Machine-learning estimates

At the ML-r²SCAN+SOC level, Ca3MgHf2O8 (space group C2/c) shows an energy separation of the spin-split conduction bands of 0.0 meV.
According to ML-r²SCAN+SOC, triclinic C10H9PO4 (space group P-1) has an energy separation of the spin-split conduction bands of 0.0 meV.